README: all listed values are machine-learned estimates of what the stated method would give and should not be cited as calculations or measurements. Some random noise has been added.

Method: ML-DFT-HSE06; property: binding energy of the complex (neutral defects, positive if bound); structure: the (Ti_{Hf}–As_{O}) defect complex in m-HfO₂; value: 0.3 eV.
Next is a Ga–vacancy defect pair (Ga(Ca)–V(F)) in fluorite CaF2, where ML-DFT-HSE06 puts the association energy for neutral defects (> 0 is attractive) at 0.05 eV.
If you need the binding energy of the complex (neutral pair from neutral constituents, positive = bound) for the Au interstitial paired with the Pt interstitial (Au_i–Pt_i) in MgO, ML-DFT-HSE06 gives 4.6 eV.
If you need the E$_{bind}$ (neutral pair from neutral constituents, > 0 is attractive) for the N$_{i}$-Hf$_{i}$ complex in MgO, ML-DFT-HSE06 gives 7.8 eV.
In the ML-DFT-HSE06 description of the Fe_Zn-O_i complex in B4 ZnO, the binding energy of the complex (neutral pair from neutral constituents, positive means attraction) is about 2.6 eV.
Q: What is the ML-DFT-HSE06 E_bind (neutral defects, > 0 is attractive) for Cr on Al's site next to interstitial O in zinc-blende AlAs (F-43m)? A: about 0.92 eV.
Within the ML-DFT-HSE06 approximation, the binding energy (positive if they attract) (between neutral defects) for Pd on Ti's site next to Sb on O's site in tetragonal SrTiO3 (I4/mcm) takes the value 2.0 eV.
With ML-DFT-HSE06, the binding energy (positive if they attract) (between neutral defects) for Ge incorporated on the Y sublattice complexed with Zn incorporated on the Y sublattice (Ge_Y–Zn_Y) in cubic Y2O3 is 4.3 eV.
The ML-DFT-HSE06 data give the binding energy (positive if they attract) (between neutral defects) for As on O's site next to interstitial Ti in bixbyite In2O3 (Ia-3) as 1.83 eV.
In the ML-DFT-HSE06 description of the Va_Si–Cd_Si pair in 4H-silicon carbide, the complex binding energy for neutral pair from neutral constituents (energy cost of separating the pair) is 0.65 eV.
[ML-DFT-HSE06] The binding energy (positive if they attract) (between neutral defects) for a defect pair of O incorporated on the As sublattice and O incorporated on the As sublattice in zinc-blende gallium monoarsenide is about 0.3 eV.
Note that the ML-DFT-HSE06 E_b (neutral defects, positive if bound) for N replacing S complexed with interstitial Ti in 2H-MoS2 is 2.7 eV.
The ML-DFT-HSE06 Eb (neutral defects, > 0 is attractive) for the v(S)-Cuᵢ associate in 2H-molybdenum disulfide (P6₃/mmc) is 1.4 eV.
Density functional theory with ML-DFT-HSE06 puts the pairing energy (isolated neutral defects minus neutral pair, positive if bound) for Pd at a site normally held by Te and the As-on-Mo substitution side by side in ML MoTe₂ at 1.85 eV.
